SrNa2GeS4 (P3_221, trigonal), missing Na atom (V_{Na}), in the growth that favours it most / ML-r²SCAN with HSE06 band edges (remark: further charges may be stable) / energy of formation for net charge 0 with the electron chemical potential at the VBM: 1.27 eV
Ca2CuZn2P3 (P6_3/mmc, hexagonal), Li-for-Ca substitution (Li_{Ca}), in the growth that favours it most / ML-r²SCAN with HSE06 band edges (remark: further charges may be stable) / energy of formation for net charge 0 with the electron chemical potential at the VBM: 0.14 eV
Ag2ZnSiS4 (I-4, tetragonal), missing Ag atom (V_{Ag}), in the growth that favours it most / ML-r²SCAN with HSE06 band edges (remark: further charges may be stable) / energy of formation for net charge 0 with the electron chemical potential at the VBM: 1.10 eV
ThOSe (P4/nmm, tetragonal), Nb-for-Th substitution (Nb_{Th}), in the growth that favours it most / ML-r²SCAN with HSE06 band edges (remark: further charges may be stable) / energy of formation for net charge 0 with the electron chemical potential at the VBM: 2.40 eV
Hf2TiO6 (C2/m, monoclinic), missing Ti atom (V_{Ti}), in the growth that favours it most / ML-r²SCAN+rVV10 with HSE06 band edges (remark: further charges may be stable) / energy of formation for net charge 0 with the electron chemical potential at the VBM: 6.20 eV
Cd2SnSiP4 (I-4), Sn vacancy, in the growth that favours it most / ML-r²SCAN with HSE06 band edges (remark: further charges may be stable) / energy of formation for net charge 0 with the electron chemical potential at the VBM: 2.47 eV
BaAgSb (P6_3/mmc, hexagonal), O-for-Sb substitution (O_{Sb}), in the growth that favours it most / ML-r²SCAN+rVV10 with HSE06 band edges (remark: further charges may be stable) / energy of formation for net charge 0 with the electron chemical potential at the VBM: 3.08 eV
SiNiBi2Pt3S9 (P-1, triclinic), Se-for-S substitution (Se_{S}), in the growth that favours it most / ML-r²SCAN with HSE06 band edges (remark: further charges may be stable) / energy of formation for net charge 0 with the electron chemical potential at the VBM: 0.10 eV
Zn2SeS (P3m1), Tb on Zn's site, in the growth that favours it most / ML-r²SCAN with HSE06 band edges (remark: further charges may be stable) / energy of formation for net charge 0 with the electron chemical potential at the VBM: 2.14 eV
Na3Ni3IO8 (R-3m, rhombohedral), Na-on-Ni antisite defect (Na_{Ni}), in the growth that favours it most / ML-r²SCAN with HSE06 band edges (remark: further charges may be stable) / energy of formation for net charge 0 with the electron chemical potential at the VBM: 1.60 eV
CaMgP2O7 (P-1, triclinic), N-for-O substitution (N_{O}), in the growth that favours it most / ML-r²SCAN with HSE06 band edges (remark: further charges may be stable) / energy of formation for net charge 0 with the electron chemical potential at the VBM: 2.09 eV
Mg3Sn3Sb4 (I-43d, cubic), Zn-for-Sb substitution (Zn_{Sb}), in the growth that favours it most / ML-r²SCAN with HSE06 band edges (remark: further charges may be stable) / energy of formation for net charge 0 with the electron chemical potential at the VBM: 1.45 eV
ZnBe5As4 (P-3m1, trigonal), Sc-for-Be substitution (Sc_{Be}), in the growth that favours it most / ML-r²SCAN with HSE06 band edges (remark: further charges may be stable) / energy of formation for net charge 0 with the electron chemical potential at the VBM: 1.94 eV
MgGa2S4 (Pnma, orthorhombic), H interstitial defect (H_{i}), in the growth that favours it most / ML-r²SCAN with HSE06 band edges (remark: further charges may be stable) / energy of formation for net charge 0 with the electron chemical potential at the VBM: 2.50 eV
ZnInAlO4 (Cmcm), F on O's site, in the growth that favours it most / ML-r²SCAN with HSE06 band edges (remark: further charges may be stable) / energy of formation for net charge 0 with the electron chemical potential at the VBM: 1.02 eV
ordered SnSe1.5S0.5 (Cm, monoclinic), F-for-S substitution (F_{S}), in the growth that favours it most / ML-r²SCAN+rVV10 with HSE06 band edges (remark: further charges may be stable) / energy of formation for net charge 0 with the electron chemical potential at the VBM: 1.03 eV
PtSi3As2 (P1), O on As's site, in the growth that favours it most / ML-r²SCAN with HSE06 band edges (remark: further charges may be stable) / energy of formation for net charge 0 with the electron chemical potential at the VBM: 2.68 eV
Mg3ZrSi2O9 (Cm), Zr on Si's site, in the growth that favours it most / ML-r²SCAN with HSE06 band edges (remark: further charges may be stable) / energy of formation for net charge 0 with the electron chemical potential at the VBM: 1.58 eV
Zn2Ge2SbAs3 (C2, monoclinic), Sb-on-As antisite defect (Sb_{As}), in the growth that favours it most / ML-r²SCAN with HSE06 band edges (remark: further charges may be stable) / energy of formation for net charge 0 with the electron chemical potential at the VBM: 0.06 eV
stillwellite-type LaSiBO5 (P3_1, trigonal), Cl-for-O substitution (Cl_{O}), in the growth that favours it most / ML-r²SCAN with HSE06 band edges (remark: further charges may be stable) / energy of formation for net charge 0 with the electron chemical potential at the VBM: 3.98 eV
Ba4Nb2TeO12 (R3m, rhombohedral), F-for-O substitution (F_{O}), in the growth that favours it most / ML-r²SCAN with HSE06 band edges (remark: further charges may be stable) / energy of formation for net charge 0 with the electron chemical potential at the VBM: 1.65 eV
Al4As2Se3 (C2), Se on Al's site, in the growth that favours it most / ML-r²SCAN+rVV10 with HSE06 band edges (remark: further charges may be stable) / energy of formation for net charge 0 with the electron chemical potential at the VBM: 3.11 eV
ZnBeTe2 (Pmn21), Ga on Be's site, in the growth that favours it most / ML-r²SCAN+rVV10 with HSE06 band edges (remark: further charges may be stable) / energy of formation for net charge 0 with the electron chemical potential at the VBM: 1.39 eV
Ca2MgTe3 (P-3m1, trigonal), In-for-Mg substitution (In_{Mg}), in the growth that favours it most / ML-r²SCAN+rVV10 with HSE06 band edges (remark: further charges may be stable) / energy of formation for net charge 0 with the electron chemical potential at the VBM: 0.64 eV